Surrogate-model predictions

According to ML-estimated HSE06, the S(Si)–H(i) complex in β-SiC has an association energy (neutral defects, energy released on pairing) of 2 eV.